amorphous Hf52Sr25Si23 oxide was studied in ML-r2SCAN+rVV10 (remark: a learned potential made the glass), where its energy of formation ΔEf equals -3.49 eV atom⁻¹.

non-crystalline 50.5WO3–37.1GeO2–9.3HfO2–3.1In2O3 (mol%) was studied in ML-r2SCAN+rVV10 (remark: a learned potential made the glass), where its energy of formation ΔEf equals -2.15 eV atom⁻¹.

non-crystalline As12Al7Se81 was studied in ML-r2SCAN+rVV10 (remark: a learned potential made the glass), where its energy of formation ΔEf equals -0.08 eV atom⁻¹.

Within ML-r2SCAN+rVV10, amorphous Ga97Ge3 oxide (remark: a learned potential made the glass) is found to have an energy of formation ΔEf of -1.99 eV atom⁻¹.

Within ML-r2SCAN+rVV10, non-crystalline Sb59Si8Te33 (remark: a learned potential made the glass) is found to have an energy of formation ΔEf of 0.07 eV atom⁻¹.

non-crystalline Sb9Ge16Se75 was studied in ML-r2SCAN+rVV10 (remark: a learned potential made the glass), where its energy of formation ΔEf equals -0.11 eV atom⁻¹.

non-crystalline Al0.55Si0.29La0.16O1.388N0.172 was studied in ML-r2SCAN+rVV10 (remark: a learned potential made the glass), where its energy of formation ΔEf equals -3.01 eV atom⁻¹.

amorphous Ge47Si20In10S23 was studied in ML-r2SCAN+rVV10 (remark: a learned potential made the glass), where its energy of formation ΔEf equals -0.06 eV atom⁻¹.